Please note that all values here are machine-learned estimates of the indicated method's results, not actual calculations or measurements. Some random noise has been added.

As for Zr5Ge3 on Si(111) with a single Sn atom replacing Si at the interface (remark: an idealized interface), the segregation energy with ML-predicted r2SCAN comes out at about -0.18 eV.
The entry for CoSi2 (fluorite type) on Ge(100) with Ga occupying one Ge site at the interface (remark: an idealized interface) records the ML-predicted r2SCAN energy of segregation (dopant at the optimal interface site minus dopant in the semiconductor) as -0.6 eV.
System: the TaNi2Ga/Si(110) heterointerface hosting C on a host lattice site (remark: an idealized interface); functional: ML-predicted r2SCAN; dopant segregation energy (positive if the dopant prefers the semiconductor interior to every interface site): -0.7 eV.
For an interface between Mg (hcp) and Si(100) containing interstitial S (remark: an idealized interface), ML-predicted r2SCAN gives the energy of segregation (dopant at the optimal interface site minus dopant in the semiconductor) as -3.5 eV.
